Machine-learning estimates for materials that may not exist (not first-principles results)

ML-r2SCAN on a learned potential's paths run on NaCuO2 in Amm2, Cu migration by the vacancy mechanism, charge: 2, path: the easiest finished: migration barrier = 1.4 eV
ML-r2SCAN on a learned potential's paths run on CdB2O4 in P63, oxygen vacancy diffusion, ion charge: -2, path: the easiest finished: migration barrier = 1.1 eV
ML-HSE06 on a learned potential's paths run on Ba9Sr4Zr13WO42 in P21212, Sr migration by the interstitial mechanism, charge: 2, path: the easiest finished: migration barrier = 1.1 eV
ML-r2SCAN+U on a learned potential's paths run on Sr4Mn3O10 in Cmce, oxygen vacancy diffusion, ion charge: -2, path: the easiest finished: migration barrier = 0.5 eV
ML-HSE06 on a learned potential's paths run on CaGa2Te4 in Pnma, calcium vacancy diffusion, ion charge: 2, path: the easiest finished: migration barrier = 0.9 eV
ML-r2SCAN on a learned potential's paths run on Mg3ZrRh3 in Cmmm, rhodium diffusing interstitially, path: the easiest finished: migration barrier = 0.6 eV
ML-r2SCAN on a learned potential's paths run on LaAuSb in Cm, antimony diffusing interstitially, path: the easiest finished: migration barrier = 0.5 eV
ML-r2SCAN on a learned potential's paths run on LiAlSiO4 in R3, aluminum vacancy diffusion, ion charge: 2, path: the easiest finished: migration barrier = 1.7 eV
ML-r2SCAN on a learned potential's paths run on Ac2O3 in Ia-3, actinium vacancy diffusion, ion charge: 3, path: the easiest finished: migration barrier = 2.1 eV
ML-HSE06 on a learned potential's paths run on CsAu3Se2 in P-3m1, gold vacancy diffusion, ion charge: 1, path: the easiest finished: migration barrier = 0.7 eV
ML-HSE06 on a learned potential's paths run on Mg2SnO4 in Imma, oxygen vacancy diffusion, ion charge: -2, path: the easiest finished: migration barrier = 1.0 eV
ML-r2SCAN on a learned potential's paths run on KNd(SO4)2 in P-1, O migration by the vacancy mechanism, charge: -2, path: the easiest finished: migration barrier = 0.6 eV